Output of a DFT surrogate for known or invented materials (not simulated directly)

crystal, functional, remark, result
Bi2Te3 (0001) on a BaMg2As2 (0001) substrate, ML-r2SCAN+rVV10 with HSE06 band edges, -, valence band step from BaMg2As2 to Bi2Te3 -0.83 eV
BaGeO3 (001) on a SiC (110) (F-43m) substrate, ML-r2SCAN+rVV10 with HSE06 band edges, -, valence band step from SiC to BaGeO3 -3.15 eV
Xe (110) on a monoclinic BiVO4 (11-1) substrate, ML-r2SCAN+rVV10 with HSE06 band edges, -, valence band step from BiVO4 to Xe -1.46 eV
Sr2TiO4 (001) on a Sm2O2S (01-11) substrate, ML-r2SCAN+rVV10 with HSE06 band edges, 4f levels left out, valence band step from Sm2O2S to Sr2TiO4 -0.81 eV
CsS (011) on a KrF2 (101) substrate, ML-r2SCAN+rVV10 with HSE06 band edges, -, valence band step from KrF2 to CsS 3.36 eV
LiBr (100) on a WSe2 (0001) substrate, ML-r2SCAN+rVV10 with HSE06 band edges, -, valence band step from WSe2 to LiBr -1.98 eV
RbTbSe2 (0001) on a SiC (110) (F-43m) substrate, ML-r2SCAN+rVV10 with HSE06 band edges, 4f levels left out, valence band step from SiC to RbTbSe2 1.62 eV
LiCoO2 (0001) on a K2PtS2 (011) substrate, ML-r2SCAN+rVV10 with HSE06 band edges, -, valence band step from K2PtS2 to LiCoO2 -1.27 eV
CuGaTe2 (110) on a SrF2 (110) substrate, ML-r2SCAN+rVV10 with HSE06 band edges, -, valence band step from SrF2 to CuGaTe2 5.47 eV
P-4m2 HgCdTe2(001) [zincblende (100)] on P-4m2 InGaAs2(001) [zincblende (100)], ML-r2SCAN+rVV10 with HSE06 band edges, -, valence band step from InGaAs2 to HgCdTe2 -0.43 eV
R-3m Ca2AsI(0001) on Cm AlGa3N4(010) [wurtzite (11-20)], ML-r2SCAN+rVV10 with HSE06 band edges, -, valence band step from AlGa3N4 to Ca2AsI 0.82 eV
"rhombohedral CuAlO2 (11-20) on a ScAlN2 (010) [wurtzite (10-10)] substrate, lattice match 2", ML-r2SCAN+rVV10 with HSE06 band edges, -, valence band step from ScAlN2 to CuAlO2 0.16 eV
AlF3 (10-14) on a BaZrO3 (100) substrate, ML-r2SCAN+rVV10 with HSE06 band edges, -, valence band step from BaZrO3 to AlF3 -4.54 eV
P63mc CdS(11-20) on P63/mmc InSe(0001), ML-r2SCAN+rVV10 with HSE06 band edges, -, valence band step from InSe to CdS -0.70 eV
Fm-3m Ba2MgWO6(111) on P2/c ZnWO4(010), ML-r2SCAN+rVV10 with HSE06 band edges, -, valence band step from ZnWO4 to Ba2MgWO6 1.53 eV
cubic C (110) on a Ca3Ti2O7 (100) substrate, ML-r2SCAN+rVV10 with HSE06 band edges, -, valence band step from Ca3Ti2O7 to C 1.25 eV
HgCdTe2 (100) [zincblende (110)] on a Ba2NF (10-14) substrate, ML-r2SCAN+rVV10 with HSE06 band edges, -, valence band step from Ba2NF to HgCdTe2 -0.06 eV
RuAl2 (101) on a trigonal SiO2 (10-10) substrate, ML-r2SCAN+rVV10 with HSE06 band edges, -, valence band step from SiO2 to RuAl2 4.96 eV
P-3c1 Mg4Ta2O9(0001) on Fm-3m RbI(110), ML-r2SCAN+rVV10 with HSE06 band edges, -, valence band step from RbI to Mg4Ta2O9 -1.03 eV
P41212 TeO2(110) on Ibam Ca2ZnAs2(110), ML-r2SCAN+rVV10 with HSE06 band edges, -, valence band step from Ca2ZnAs2 to TeO2 -2.52 eV
P-3m1 CaCd2As2(10-11) on Fd-3m Si(100), ML-r2SCAN+rVV10 with HSE06 band edges, -, valence band step from Si to CaCd2As2 0.12 eV
YInO3 (11-20) on a Ta3N5 (110) substrate, ML-r2SCAN+rVV10 with HSE06 band edges, -, valence band step from Ta3N5 to YInO3 -1.69 eV
P63/mmc CuScO2(11-20) on Pnma BaCO3(101), ML-r2SCAN+rVV10 with HSE06 band edges, -, valence band step from BaCO3 to CuScO2 2.52 eV
SrTe (100) on a TiO2 (101) (P4_2/mnm) substrate, ML-r2SCAN+rVV10 with HSE06 band edges, -, valence band step from TiO2 to SrTe 2.38 eV